Predictions of a model fitted to DFT for possibly hypothetical materials (not calculations)

We ran ML-r²SCAN+rVV10 on the VTe2/ML BiOI contact and found that its unrelaxed work of separation W_sep is 0.23 J/m2.

We ran ML-r²SCAN+rVV10 on the Ti3C2Cl2/ML PtS2 contact and found that its unrelaxed work of separation W_sep is 0.23 J/m2.

When the Zn (0001)/ML PdS2 contact is calculated with ML-r²SCAN+rVV10, the unrelaxed work of separation W_sep is 0.48 J/m2.

We ran ML-r²SCAN+rVV10 on the Ta (100)/ML WS2 contact and found that its unrelaxed work of separation W_sep is 2.06 J/m2.

When monolayer SnSe2 on TiSe2 is calculated with ML-r²SCAN+rVV10, the unrelaxed work of separation W_sep is 0.24 J/m2.

We ran ML-r²SCAN+rVV10 on the Pd (110)/ML h-BN contact and found that its unrelaxed work of separation W_sep is 0.74 J/m2.

We ran ML-r²SCAN+rVV10 on the Td-MoTe2/ML GaSe contact and found that its unrelaxed work of separation W_sep is 0.23 J/m2.

When monolayer InSe on HfTe2 is calculated with ML-r²SCAN+rVV10, the unrelaxed work of separation W_sep is 0.26 J/m2.

When the Bi (0001)/ML α-In2Se3 (octahedral In down) contact is calculated with ML-r²SCAN+rVV10, the unrelaxed work of separation W_sep is 0.35 J/m2.

When the Ru (0001)/ML arsenene contact is calculated with ML-r²SCAN+rVV10, the unrelaxed work of separation W_sep is 2.04 J/m2.

We ran ML-r²SCAN+rVV10 on monolayer α-In2Se3 (octahedral In down) on VTe2 and found that its unrelaxed work of separation W_sep is 0.26 J/m2.

When the NiSi2 (110)/ML BiOBr contact is calculated with ML-r²SCAN+rVV10, the unrelaxed work of separation W_sep is 0.29 J/m2.